| Crystal | Symmetry | Case | Functional | Result |
|---|---|---|---|---|
| CePtSi | Pnma, No. 62 | (013) slab | ML-DFT-r2SCAN | E_vac − E_F 3.24 eV |
| Sr₂CaRh₂ | P4/mbm, No. 127 | - | ML-DFT-r2SCAN | incompressibility 44.6 GPa |